Machine-learning estimates, not calculations

crystal; symmetry; case; functional; migration barrier [eV]
ZrO2; P42/nmc; Ga migration by the vacancy mechanism, tetragonal, on Zr's site, paired with a vacancy of Zr, charge -5; surrogate DFT-HSE06; 2.46